According to ML-HSE, the point defect Sb_Li in hexagonal CuSr₂LiP₂ in P6̄m2, hexagonal (remark: further charges may be stable) has an ε(+1/0) − E_v of 0.6 eV.
According to ML-HSE, the point defect Li_Sr in monoclinic Hg₂SrO₂Cl₂ in P2₁/c, monoclinic (remark: further charges may be stable) has an ε(+1/0) − E_v of 0.3 eV.
According to ML-DD-RSH-CAM, the point defect Pb_Mn in orthorhombic Pb₂MnS₄ in Cccm, orthorhombic (remark: further charges may be stable) has an ε(+1/0) − E_v of 0.3 eV.
At the ML-r2SCAN+rVV10 with HSE06 band edges level, the point defect Cdᵢ in cubic Cd₃BeSe₄ in P4̄3m, cubic (remark: further charges may be stable) shows an ε(+1/0) − E_v of 1.9 eV.
According to ML-DD-RSH-CAM, the point defect Hᵢ in wakefieldite (VYO₄) (remark: further charges may be stable) has an ε(+1/0) − E_v of 3.4 eV.
According to ML-r2SCAN+rVV10 with HSE06 band edges, interstitial H in CdSe in F-43m (remark: further charges may be stable) has an ε(+1/0) − E_v of 1.5 eV.
According to ML-HSE, Cl on O's site in BaCa2O3 in P-3m1 (remark: further charges may be stable) has an ε(+1/0) − E_v of 4.1 eV.
At the ML-HSE level, the point defect Cd_Tl in orthorhombic CdTlCl₃ in Pnma, orthorhombic (remark: further charges may be stable) shows an ε(+1/0) − E_v of 2.9 eV.
At the ML-HSE level, the point defect Hᵢ in trigonal Li₂PtI₆O₁₈ in P3, trigonal (remark: further charges may be stable) shows an ε(+1/0) − E_v of 2.4 eV.
According to ML-DD-RSH-CAM, the point defect Oᵢ in triclinic Bi₂Cd₆Ti₂SrO₁₄ in P1̄, triclinic (remark: further charges may be stable) has an ε(+1/0) − E_v of 1.2 eV.
At the ML-HSE level, the point defect Ce_Zr in triclinic ZrMg₄N₄ in P1̄, triclinic (remark: further charges may be stable) shows an ε(+1/0) − E_v of 0.5 eV.
At the ML-HSE level, the point defect N_O in trigonal GeO₂ in P3₁21, trigonal (remark: further charges may be stable) shows an ε(+1/0) − E_v of 1.4 eV.
According to ML-r2SCAN with HSE06 band edges, the point defect Sb_Ge in tetragonal Zn₂GeSiP₄ in I4̄, tetragonal (remark: further charges may be stable) has an ε(+1/0) − E_v of 1.6 eV.
According to ML-r²SCAN, the point defect S_B in hexagonal BN in P6₃/mmc, hexagonal (remark: further charges may be stable) has an ε(+1/0) − E_v of 2.8 eV.
According to ML-HSE, the point defect Sᵢ in orthorhombic AgCdAlMgS₄ in Pna2₁, orthorhombic (remark: further charges may be stable) has an ε(+1/0) − E_v of 0.5 eV.
According to ML-r2SCAN with HSE06 band edges, the point defect Vac_P in tetragonal SnSi₂P₄ in I4̄2m, tetragonal (remark: further charges may be stable) has an ε(+1/0) − E_v of 0.4 eV.
According to ML-r2SCAN+rVV10 with HSE06 band edges, S on Cd's site in Cd4OS3 in Pmn21 (remark: further charges may be stable) has an ε(+1/0) − E_v of 0.9 eV.
According to ML-HSE, Zr on S's site in Ba8Pt3S5 in P4/mmm (remark: further charges may be stable) has an ε(+1/0) − E_v of 1.3 eV.
According to ML-HSE, P on In's site in In3AlP4 in P-43m (remark: further charges may be stable) has an ε(+1/0) − E_v of 1.3 eV.
At the ML-DD-RSH-CAM level, the point defect Si_P in CdSiP₂ chalcopyrite (remark: further charges may be stable) shows an ε(+1/0) − E_v of 0.2 eV.
According to ML-r2SCAN with HSE06 band edges, the point defect C_N in orthorhombic Li₆NBr₃ in Ibca, orthorhombic (remark: further charges may be stable) has an ε(+1/0) − E_v of 1.3 eV.
According to ML-HSE, the point defect N_S in trigonal HgTeS₃ in P3₁, trigonal (remark: further charges may be stable) has an ε(+1/0) − E_v of 0.6 eV.
According to ML-DD-RSH-CAM, the point defect Mg_Ga in luzonite-type Ga₃InN₄ (remark: further charges may be stable) has an ε(+1/0) − E_v of 0.0 eV.
According to ML-DD-RSH-CAM, the point defect Se_Zn in monoclinic Zn₃SeS₂ in Cc, monoclinic (remark: further charges may be stable) has an ε(+1/0) − E_v of 1.2 eV.